# Output of a DFT surrogate for real and hypothetical materials (not first-principles results)

We ran ML-r²SCAN on a (100) slab of aluminum manganese oxide Al4MnO7 (No. 31) (from the bulk band edges) and found that its ionization potential is 6.09 eV.

When a (100) slab of TiMg2GeN4 (No. 31) (from the bulk band edges) is calculated with ML-HSE, the ionization potential is 5.70 eV.

We ran ML-HSE on the (112) surface of RbSb (P212121) (from the bulk band edges) and found that its ionization potential is 3.00 eV.

We ran ML-HSE on a (001) slab of GaAl2Sr6O9F3 (No. 11) (from the bulk band edges) and found that its ionization potential is 5.42 eV.

We ran ML-HSE on the (11-22) surface of SrTe2O6 (P312) (from the bulk band edges) and found that its ionization potential is 6.98 eV.

We ran ML-r²SCAN on the (11-20) surface of BiVO4 (R3m) (from the bulk band edges) and found that its ionization potential is 7.66 eV.

We ran ML-r2SCAN+rVV10 on a (110) slab of strontium magnesium zinc phosphide Sr4Mg2Zn3P6 (No. 36) (from the bulk band edges) and found that its ionization potential is 3.60 eV.

When a (110) slab of lithium niobium molybdenum oxide LiNbMoO6 (No. 113) (from the bulk band edges) is calculated with ML-r²SCAN, the ionization potential is 7.64 eV.